Estimated by a model fitted to DFT

At the ML-predicted r²SCAN+rVV10 level, the orthorhombic NiSi(001)/HfO2(010) [Pbca] interface (remark: this method failed a lab check: work of separation) shows a work of separation of 1.7 J/m^2. At the ML-predicted r²SCAN+rVV10 level, the tetragonal Ba2ZnN2(101)/orthorhombic LaAsTe(101) interface shows a work of separation of 1.2 J/m^2. According to ML-predicted r²SCAN+rVV10, Fm-3m Rb2Se(110) on Pm-3m BaSnO3(110) has a work of separation of 0.9 J/m^2. According to ML-predicted r²SCAN+rVV10, the tetragonal NbPd3(001)/δ-NbN(100) interface has a work of separation of 3.1 J/m^2. According to ML-predicted r²SCAN+rVV10, the orthorhombic CaBr2(110)/cubic BP(110) interface has a work of separation of 0.3 J/m^2. According to ML-predicted r²SCAN+rVV10, the cubic Pd3Sn(100)/tetragonal Cu2HgSiTe4(001) interface (remark: this method failed a lab check: work of separation) has a work of separation of 1.8 J/m^2. According to ML-predicted r²SCAN+rVV10, the trigonal BaMg2Bi2(10-11)/tetragonal Zr3GeO8(101) interface has a work of separation of 1.4 J/m^2. At the ML-predicted r²SCAN+rVV10 level, Rh(001) on Pd-ended PdCoO2(0001) (delafossite structure) (remark: this method has passed no lab check, and failed one on pairs that react) shows a work of separation of 4.7 J/m^2. At the ML-predicted r²SCAN+rVV10 level, the orthorhombic Na2S5(110)/cubic BP(110) interface shows a work of separation of 0.3 J/m^2. At the ML-predicted r²SCAN+rVV10 level, P63/mmc Ti2GaC(10-10) on R-3c LaCuO3(10-14) shows a work of separation of 3 J/m^2. At the ML-predicted r²SCAN+rVV10 level, Ba(110) on MgF2(100) (rutile structure) (remark: this method failed a lab check: a work of adhesion's change between two substrates) shows a work of separation of 0.4 J/m^2. According to ML-predicted r²SCAN+rVV10, the orthorhombic PdSi(011)/rhombohedral Sr3P2O8(01-12) interface (remark: this method failed a lab check: work of separation) has a work of separation of 1.1 J/m^2. At the ML-predicted r²SCAN+rVV10 level, Pm-3m TiTc(100) on Pm-3m TiRu(100) shows a work of separation of 7.6 J/m^2. According to ML-predicted r²SCAN+rVV10, the rock-salt TbAs(100)/rhombohedral Pt2Te3(0001) interface has a work of separation of 0.5 J/m^2. According to ML-predicted r²SCAN+rVV10, the rhombohedral LiPb(11-20)/trigonal TiSe2(0001) interface has a work of separation of 0.8 J/m^2. According to ML-predicted r²SCAN+rVV10, the orthorhombic AlGaN2(100) [wurtzite (11-20)]/orthorhombic Y3TaO7(010) interface has a work of separation of 1.6 J/m^2.